A silicon dopant on a hafnium site (Si(Hf)) in Sr6CaHfB6O18 [R-3, rhombohedral] was studied in ML-HSE06 (remark: further charges may be stable), where its (0/1+) defect level above the top of the valence band equals 0.75 eV.
Within ML-r2SCAN, ScPdZnO4 [C2/c, monoclinic] is found to have a formation energy per atom of -2.01 eV atom⁻¹.
Na3Sb (0001) on ZnAl2S4 (110) was studied in ML-r2SCAN+rVV10 with HSE06 band edges, where its valence-band offset (Na3Sb minus ZnAl2S4) equals 2.77 eV.
Pd3Pt4ScCa2 [P-4m2, tetragonal] was studied in ML-r2SCAN, where its estimated energy band gap equals 0.00 eV.
Within ML-r2SCAN, Mg and W on each other's sites in MgWO4 [P2/c] (charge: 0) is found to have an energy cost of swapping two nearby atoms of 4.51 eV.
Within ML-r2SCAN, a ScB2/Si (111) Schottky junction, with Pd segregated at the interface is found to have an interfacial energy of 0.79 J/m2.
Within ML-r2SCAN, a-ZrO2 covered by crystalline AgNi (remark: a learned potential made the glass) is found to have an ideal work of separation with unrelaxed surfaces of 1.00 J/m2.
Within ML-HSE06, Pd2NiBa6 [C2/m, monoclinic] is found to have an estimated energy band gap of 0.00 eV.
Within ML-r2SCAN, a neutral hafnium vacancy (V(Hf)) in FeHfSi [Pnma, orthorhombic] (Hf-rich) is found to have a defect formation enthalpy ΔH_f of 4.09 eV.
a ScNi2/Ga2AsSb (001) Schottky junction was studied in ML-r2SCAN with HSE06 band edges (remark: this method failed a lab check), where its n-type SBH equals -0.08 eV.
Within ML-r2SCAN with HSE06 band edges, Be on B's site in Bi3(TeO6)(BO3) [P63] (in the growth that favours it most) (remark: further charges may be stable) is found to have an E_form (E_F at midgap) of 0.36 eV.
Within ML-r2SCAN+rVV10, hafnium lanthanum zirconium aluminum oxynitride glass (Hf0.52La0.28Zr0.13Al0.07O0.856N0.646) (remark: a learned potential made the glass) is found to have a formation energy per atom of -2.79 eV atom⁻¹.
C12H18O5 [P-1, triclinic] was studied in ML-HSE06, where its estimated energy band gap equals 5.20 eV.
Within ML-r2SCAN, Mg and Tl on each other's sites in Tl2Mg5 [Ibam, orthorhombic] (charge: 0) is found to have an energy cost of swapping two nearby atoms of 0.90 eV.
Within ML-r2SCAN with HSE06 band edges, a Zr2Ga/ZnSe (001) Schottky junction (remark: this method failed a lab check) is found to have an n-type SBH of 0.98 eV.
Within ML-r2SCAN+rVV10, titanium aluminum oxynitride glass (Ti0.52Al0.48O1.606N0.103) (remark: a learned potential made the glass) is found to have a mass density of 3.65 g/cm³.